Approximate values: calculated results with some random noise added.

When Sb for Ge in the film (site 17, with 5 Ti, 1 Ge and 3 Si as neighbours) at a contact of amorphous Ti0.50(Si,Ge)0.50 on Si0.5Ge0.5, wide sample 3 is treated with approximate HSE06 with spin–orbit coupling, the segregation energy E_seg from the bulk is -0.3 eV.
The approximate HSE06 with spin–orbit coupling VBO (ZnTe relative to CdS0.625Te0.375) for ZnTe/CdS0.625Te0.375 on ZnTe(001) is about 0.49 eV.
As for a complex of a native oxygen interstitial and a substitutional germanium impurity at the zirconium site in monoclinic ZrO2, the (0/+1) level relative to the valence band maximum with approximate r2SCAN comes out at about 0.86 eV.
Estimated (+1/+2) level relative to the valence band maximum for N on O's site next to a vacancy of O in hexagonal La2O3 (P-3m1) (remark: a level of N_O–v_O may be missing) (approximate r2SCAN): about 1.0 eV.
Applied to a complex of a substitutional vanadium impurity at the silicon site and a substitutional fluorine impurity at the carbon site in 4H-SiC (P63mc) (remark: F_C–vanadium_Si(+4) may not be converged), approximate r2SCAN gives the minimum computed energy of the pair at 4.4 Å relative to the pair at its shortest separation (total charge +4) as about 0.57 eV.
The approximate HSE06 value of the pair binding energy (positive means attraction) for neutral defects for Ge on Si's site next to interstitial Cu in alpha-quartz SiO2 (P3221) is about 0.59 eV.
Q: What is the approximate r2SCAN site energy inside Si0.75Ge0.25 with respect to that inside Si for Tl replacing Ge or Si at the interface between Si0.75Ge0.25 and the Si(110) substrate (1.19 × 10¹⁴ atoms per square centimeter) (remark: the alloy is an ordered stand-in)? A: -0.1 eV.
The (0/+1) level relative to the valence band maximum for a complex of a substitutional calcium impurity at the gallium site and a substitutional beryllium impurity at the gallium site in GaN (remark: the host may rearrange around Be_Ga–Ca_Ga(+1)), according to approximate HSE06, is 0.4 eV.
